# Neural-network predictions for known or invented materials (not calculations)

- CaFeCo2F8 (Cmmm): ML-r2SCAN+U estimated band gap 2.8 eV
- C<sub>28</sub>H<sub>20</sub>N<sub>4</sub>O<sub>10</sub> (001) (P-1), from the bulk band edges: ML-DFT-HSE06 ionization energy 6.3 eV
- Pb3SnO5 (P21), O vacancy: ML-r2SCAN with HSE06 band edges (remark: further charges may be stable) transition level above valence band (+1/0) 1.7 eV
- Cu<sub>3</sub>As (tricopper arsenide) (Ccce): ML-DFT-r2SCAN phonon-limited resistivity at 300 K 19 μΩ cm
- Ti<sub>4</sub>V(PO<sub>4</sub>)<sub>6</sub> (R-3), N-for-O substitution: ML-r2SCAN with HSE06 band edges (remark: further charges may be stable) transition level above valence band (0/-1) 1.2 eV
- a-Sb<sub>16</sub>As<sub>16</sub>S<sub>68</sub>: ML-r2SCAN+D3 (remark: a learned potential made the glass) formation energy -0.1 eV/atom
- interface between largely disordered Hf<sub>3</sub>Be and a-ZrO<sub>2</sub>: ML-DFT-r2SCAN (remark: a learned potential made the glass) unrelaxed work of separation 4.7 J/m²
- TiSnO<sub>3</sub> (10-17) (R3m), from the bulk band edges: ML-DFT-r2SCAN ionization energy 5.6 eV